{"compound": "LiCaVF8", "space_group": "P21/m", "method": "ML-DFT-r2SCAN", "CBM effective mass [m_0]": 20.5}